Approximate values: calculated results with some random noise added.

The value we adopt for the approximate HSE binding energy ((Mo_In-Si_In)^3+ formed from Mo_In^2+ + Si_In^1+, > 0 is attractive) of the Mo_In–Si_In complex in bixbyite In2O3 is -0.30 eV.
For Mg on Cu's site next to a vacancy of O in Cu2O (Pn-3m) (remark: Mg_Cu–v_O(0) has rearranged away from the named sites), the binding energy ((Mg_Cu-V_O)^0 formed from Mg_Cu^0 + V_O^0, > 0 is attractive) expected from approximate r²SCAN is about -0.12 eV.
Entry for C on O's site next to Zn on Al's site in α-Al2O3 (R-3c) (remark: C_O–Zn_Al(-3) has rearranged away from the named sites): approximate r²SCAN binding energy ((C_O-Zn_Al)^3- formed from C_O^2- + Zn_Al^1-, > 0 is attractive) = -0.51 eV.
As for the F_O–La_Hf complex in baddeleyite-type HfO2, the binding energy ((F_O-La_Hf)^0 formed from F_O^1+ + La_Hf^1-, > 0 is attractive) with approximate PBE0 comes out at about 0.8 eV.
Next is C on Si's site next to interstitial N in diamond cubic Si (Fd-3m), where approximate HSE puts the binding energy ((C_Si-N_i)^1- formed from C_Si^0 + N_i^1-, > 0 is attractive) at about 0.38 eV.
In the approximate HSE description of the V_Hf–V_O complex in o-HfO2 (Pca2_1, no. 29) (remark: the host may rearrange around v_Hf–v_O(+2); a lower state of v_Hf–v_O(+2) may be missing; v_Hf(0) can rearrange into a lower defect; the host may rearrange around v_Hf(0); v_Hf can rearrange into a lower defect), the binding energy ((V_Hf-V_O)^2+ formed from V_Hf^0 + V_O^2+, > 0 is attractive) is about 1.8 eV.
What does approximate PBE0 give for the binding energy ((Hf_Si-P_Si)^3- formed from Hf_Si^2- + P_Si^1-, > 0 is attractive) of Hf on Si's site next to P on Si's site in beta-Si3N4 (P63/m) (remark: some electrons of Hf_Si(-2) may be the host's own)? about 1.2 eV.
